Values estimated by a neural network for materials that may not exist (not calculations)

Sr2Au4SnSb3 in P-4m2 by ML-r2SCAN -> ΔHf -0.57 eV/atom
tetragonal CdCs2I6Sr in #87 by ML-r2SCAN+rVV10 -> predicted energy gap 2.91 eV
NbN(10-10) (P-6m2) deposited on GeTe(111) (Fm-3m) by ML-r2SCAN+rVV10 with HSE06 band edges (remark: this method failed a lab check) -> φBn 0.61 eV
PtAl(111) (P2_13) deposited on PbBr2(100) (Pnma) by ML-r2SCAN+rVV10 with HSE06 band edges (remark: this method failed a lab check) -> φBn 1.36 eV
tetragonal CuFRaSe in #129, point defect V_Cu by ML-DD-RSH-CAM (remark: further charges may be stable) -> (0/−1) level relative to the valence band maximum 0.14 eV
NaReO4 in I41/a by ML-r2SCAN -> static relative permittivity 6.8
a-Al18As14Sb12S56 by ML-r2SCAN+D3 (remark: a learned potential made the glass) -> per-atom formation energy -0.58 eV/atom
a-(Y2O3)0.342(SiO2)0.443(ZrO2)0.215 by ML-r2SCAN+rVV10 (remark: a learned potential made the glass) -> energy of formation ΔEf -3.56 eV/atom
Ta2O5(111)/La(111) interface by ML-r2SCAN+rVV10 with HSE06 band edges -> φBn 0.53 eV
β-Ga1.75In0.25O3/β-Ga0.5Al1.5O3 interface, coherently strained to (010)-oriented β-Al0.25In0.25Ga1.5O3 by an ML model of a dielectric-dependent hybrid + SOC (remark: this method failed a lab check) -> ΔEc (β-Al1.5Ga0.5O3 relative to β-In0.25Ga1.75O3) 1.62 eV
tetragonal Ba2InO6U in #87 by ML-r2SCAN+U -> effective mass of electrons 3.2 m₀
orthorhombic Li2O2Pd in #71, point defect H_i by ML-DD-RSH-CAM (remark: further charges may be stable) -> (+1/0) level relative to the valence band maximum 2.65 eV